# A fitted model's guesses for known or invented materials

Within ML-r2SCAN, trigonal GaIr2Y3 (space group P-3m1) is found to have a free-carrier plasma frequency of 4.22 eV.
orthorhombic CoNi3O4 (space group Pmn21) was studied in ML-r2SCAN+U (remark: without LO-TO splitting), where its highest Γ-point phonon frequency equals 581 cm⁻¹.
Si-Ti-Mg-O-N glass (cation ratio Si:Ti:Mg = 58:28:14, N/(N+O) = 0.2) was studied in an ML model of a learned potential, where its density equals 2.92 g cm⁻³.
Within ML-r2SCAN+rVV10, the (001) surface of KCl (space group I-42m) is found to have an E_vac − E_VBM of 6.52 eV.
The (010) surface of orthorhombic PtNb2N (space group Cmcm) was studied in ML-r2SCAN, where its E_ad of H using r²SCAN equals -0.64 eV.
the GaAsSb (Sb content 75%)–AlSb heterointerface, strained to GaSb (110) was studied in ML-HSE06 + SOC (remark: this method failed a lab check), where its conduction band discontinuity ΔE_c (positive if higher in AlSb) equals 0.80 eV.
Ca on Y's site in Y3GaO6 (space group Cmc21) (in the growth that favours it most) was studied in ML-r2SCAN with HSE06 band edges (remark: further charges may be stable), where its E_form (E_F at midgap) equals -0.05 eV.
Within ML-HSE06 + SOC, Zn0.3125Cd0.6875S/GaAs on GaAs(110) (remark: this method failed a lab check) is found to have a conduction band discontinuity ΔE_c (positive if higher in GaAs) of 0.38 eV.
Within an ML model of the study of adsorption in HSE06+D4 (starting from r2SCAN's structures), the (101) surface of HfZr2N4 (space group P-421m) is found to have a HSE06-D4 adsorption energy of OH of -0.94 eV.
Within ML-r2SCAN with HSE06 band edges, a Ti3Rh5/H-terminated diamond (111) stack (remark: this method failed a lab check) is found to have a barrier height Φ_Bn of 4.47 eV.
The (110) surface of tetragonal ordered InSb0.5P0.5 (space group I-42d) was studied in ML-r2SCAN+rVV10, where its E_vac − E_VBM equals 5.05 eV.
O migration by the vacancy mechanism in Mn2Zr3O8 (space group P4332) (charge: -2, path: the easiest) was studied in ML-HSE06 on a learned potential's paths, where its activation energy for migration equals 0.83 eV.
orthorhombic Re3B4Mo3C4 (space group Immm) was studied in ML-r2SCAN, where its bulk resistivity at room temperature equals 20.0 μΩ cm.
I4/mmm Ba2ZrO4(001) on P21/m Y2S3(10-1) was studied in ML-r2SCAN+rVV10 (remark: this method failed a lab check), where its W_sep equals 0.94 J m⁻².
an AuAl2 (111) contact to monolayer GeS was studied in ML-r2SCAN+rVV10 with HSE06 band edges (remark: this method failed a lab check), where its barrier height Φ_Bn equals 0.96 eV.
rhombohedral Y3TeO8 (space group R-3m) was studied in ML-r2SCAN+U, where its ΔE_f equals -2.78 eV atom⁻¹.